Within ML-r2SCAN, Ca2Rh4AlNi3 intermetallic [Fm-3m] is found to have an energy of formation of -0.32 eV per atom.